Tl₄AsP₃O₁₆ (102̄) surface (Pm)
functional: ML-r²SCAN
surface energy: 0.49 J/m2